Calculated results with some random noise added

approximate HSE06 hybrid DFT gives a $\mathrm{C_{Ga}}$-$\mathrm{Zn_{Ga}}$ pair in wurtzite gallium nitride an association energy (Fermi energy at the conduction band edge, isolated defects minus complex) of 0.68 eV. approximate HSE06 hybrid DFT gives a $\mathrm{Mg_{Si}}$-$\mathrm{v_{Si}}$ pair in 4H-silicon carbide (remark: Mg_Si–v_Si(-1) can rearrange into a lower defect; the host may rearrange around Mg_Si–v_Si(-1); Mg_Si–v_Si can rearrange into a lower defect; v_Si can rearrange into a lower defect) an association energy (($\mathrm{Mg_{Si}}$–$\mathrm{v_{Si}}$)′ formed from $\mathrm{Mg_{Si}}$′ + $\mathrm{v_{Si}}^{×}$, isolated defects minus complex) of 0.9 eV. approximate HSE06 hybrid DFT gives a $\mathrm{Cl_{S}}$-$\mathrm{Cl_{S}}$ pair in molybdenite (molybdenum disulfide) [P6$_3$/mmc, #194] an association energy (($\mathrm{Cl_{S}}$–$\mathrm{Cl_{S}}$)$^{•}$ formed from $\mathrm{Cl_{S}}^{×}$ + $\mathrm{Cl_{S}}^{•}$, isolated defects minus complex) of 0.61 eV. approximate HSE06 hybrid DFT predicts that a $\mathrm{Se_{Si}}$-$\mathrm{v_{Si}}$ pair in c-silicon has an association energy (($\mathrm{Se_{Si}}$–$\mathrm{v_{Si}}$)$^{•}$ formed from $\mathrm{Se_{Si}}^{•}$ + $\mathrm{v_{Si}}^{×}$, isolated defects minus complex) of 2.44 eV. approximate HSE06 hybrid DFT gives a $\mathrm{B_{Si}}$-$\mathrm{P_{Si}}$ pair in tetragonal HfSiO$_4$ (hafnium silicate) [I4$_1$/amd, #141] an association energy (($\mathrm{B_{Si}}$–$\mathrm{P_{Si}}$)$^{•}$ formed from $\mathrm{B_{Si}}^{×}$ + $\mathrm{P_{Si}}^{•}$, isolated defects minus complex) of 0.03 eV. approximate HSE06 hybrid DFT gives a $\mathrm{H_{i}}$-$\mathrm{O_{i}}$ pair in zinc-blende SiGe (alloy in an ordered configuration) an association energy (Fermi energy at the conduction band edge, isolated defects minus complex) of 0.54 eV. approximate HSE06 hybrid DFT gives a $\mathrm{B_{Si}}$-$\mathrm{Cu_{i}}$ pair in quartz (silica) [P3$_2$21, #154] an association energy (($\mathrm{B_{Si}}$–$\mathrm{Cu_{i}}$)$^{×}$ formed from $\mathrm{B_{Si}}$′ + $\mathrm{Cu_{i}}^{•}$, isolated defects minus complex) of 1.87 eV. approximate HSE06 hybrid DFT gives a $\mathrm{C_{O}}$-$\mathrm{Cl_{O}}$ pair in monoclinic gallium oxide an association energy (neutral defects, isolated defects minus complex) of 0.48 eV. approximate HSE06 hybrid DFT predicts that a $\mathrm{Te_{As}}$-$\mathrm{v_{As}}$ pair in zinc-blende gallium arsenide (remark: Te_As–v_As can rearrange into a lower defect; v_As can rearrange into a lower defect) has an association energy (($\mathrm{Te_{As}}$–$\mathrm{v_{As}}$)$^{••}$ formed from $\mathrm{Te_{As}}^{•}$ + $\mathrm{v_{As}}^{•}$, isolated defects minus complex) of 0.22 eV. approximate HSE06 hybrid DFT gives C on O's site next to Y on Hf's site in monoclinic HfO2 [P21/c] an association energy (Fermi energy at mid-gap, isolated defects minus complex) of 1.24 eV. approximate HSE06 hybrid DFT predicts that a $\mathrm{H_{i}}$-$\mathrm{O_{i}}$ pair in beta-silicon nitride (remark: the host may rearrange around H_i–O_i(-1); the host may rearrange around O_i(-2)) has an association energy (($\mathrm{H_{i}}$–$\mathrm{O_{i}}$)′ formed from $\mathrm{H_{i}}^{•}$ + $\mathrm{O_{i}}$′′, isolated defects minus complex) of 2.76 eV. approximate HSE06 hybrid DFT gives a $\mathrm{Ag_{Zn}}$-$\mathrm{H_{i}}$ pair in zincite (zinc oxide) an association energy (($\mathrm{Ag_{Zn}}$–$\mathrm{H_{i}}$)$^{×}$ formed from $\mathrm{Ag_{Zn}}$′ + $\mathrm{H_{i}}^{•}$, isolated defects minus complex) of 1.48 eV. approximate HSE06 hybrid DFT predicts that a $\mathrm{O_{C}}$-$\mathrm{C_{i}}$ pair in cubic C (carbon) [Fd$\bar{3}$m, #227] has an association energy (Fermi energy at the valence band edge, isolated defects minus complex) of 6.12 eV. approximate HSE06 hybrid DFT gives C on O's site next to Mg on Hf's site in HfZrO4 [Pc] (an ordered alloy) (remark: the host may rearrange around C_O(+4)) an association energy (Fermi energy at mid-gap, isolated defects minus complex) of 3.1 eV. approximate HSE06 hybrid DFT predicts that B on Mg's site next to Li on Mg's site in MgO [Fm-3m] has an association energy (($\mathrm{B_{Mg}}$–$\mathrm{Li_{Mg}}$)$^{•}$ formed from $\mathrm{B_{Mg}}^{•}$ + $\mathrm{Li_{Mg}}^{×}$, isolated defects minus complex) of 0.76 eV. approximate HSE06 hybrid DFT predicts that a $\mathrm{Cl_{O}}$-$\mathrm{Ge_{Zr}}$ pair in monoclinic zirconia [P2$_1$/c, #14] has an association energy (($\mathrm{Cl_{O}}$–$\mathrm{Ge_{Zr}}$)$^{•}$ formed from $\mathrm{Cl_{O}}^{•}$ + $\mathrm{Ge_{Zr}}^{×}$, isolated defects minus complex) of 1.39 eV. approximate HSE06 hybrid DFT gives a $\mathrm{F_{O}}$-$\mathrm{Zr_{Y}}$ pair in cubic yttrium oxide an association energy (($\mathrm{F_{O}}$–$\mathrm{Zr_{Y}}$)$^{•}$ formed from $\mathrm{F_{O}}^{×}$ + $\mathrm{Zr_{Y}}^{•}$, isolated defects minus complex) of 0.62 eV. approximate HSE06 hybrid DFT predicts that a $\mathrm{v_{S}}$-$\mathrm{H_{i}}$ pair in zinc-blende ZnS has an association energy (($\mathrm{v_{S}}$–$\mathrm{H_{i}}$)$^{•••}$ formed from $\mathrm{v_{S}}^{••}$ + $\mathrm{H_{i}}^{•}$, isolated defects minus complex) of -0.67 eV. approximate HSE06 hybrid DFT gives a $\mathrm{Zr_{Sc}}$-$\mathrm{v_{O}}$ pair in cubic scandium oxide [Ia$\bar{3}$, #206] an association energy (($\mathrm{Zr_{Sc}}$–$\mathrm{v_{O}}$)′′ formed from $\mathrm{Zr_{Sc}}$′ + $\mathrm{v_{O}}$′, isolated defects minus complex) of 0.09 eV. approximate HSE06 hybrid DFT gives a $\mathrm{v_{O}}$-$\mathrm{H_{i}}$ pair in alpha-alumina [R$\bar{3}$c, #167] an association energy (($\mathrm{v_{O}}$–$\mathrm{H_{i}}$)$^{•••}$ formed from $\mathrm{v_{O}}^{••}$ + $\mathrm{H_{i}}^{•}$, isolated defects minus complex) of 0.21 eV. approximate HSE06 hybrid DFT predicts that a $\mathrm{Si_{La}}$-$\mathrm{O_{i}}$ pair in hexagonal lanthanum oxide (remark: the host may rearrange around O_i(+2)) has an association energy (Fermi level at the host's own trapped hole's level, isolated defects minus complex) of -0.38 eV. approximate HSE06 hybrid DFT predicts that a $\mathrm{P_{Se}}$-$\mathrm{v_{W}}$ pair in 2H-tungsten diselenide (remark: P_Se–v_W(0) can rearrange into a lower defect; P_Se–v_W can rearrange into a lower defect) has an association energy (($\mathrm{P_{Se}}$–$\mathrm{v_{W}}$)$^{×}$ formed from $\mathrm{P_{Se}}^{×}$ + $\mathrm{v_{W}}^{×}$, isolated defects minus complex) of 0.82 eV. approximate HSE06 hybrid DFT predicts that a $\mathrm{Si_{B}}$-$\mathrm{Si_{B}}$ pair in cubic boron arsenide [F$\bar{4}$3m, #216] has an association energy (neutral defects, isolated defects minus complex) of 0.46 eV. approximate HSE06 hybrid DFT gives a $\mathrm{H_{i}}$-$\mathrm{N_{i}}$ pair in w-aluminum nitride an association energy (($\mathrm{H_{i}}$–$\mathrm{N_{i}}$)$^{×}$ formed from $\mathrm{H_{i}}^{•}$ + $\mathrm{N_{i}}$′, isolated defects minus complex) of 2.21 eV.